orthorhombic Ca2PrCu2GaO7 [Ima2, #46] by ML-r2SCAN => VB1–VB2 splitting in the spin channel of the VBM 0.000 eV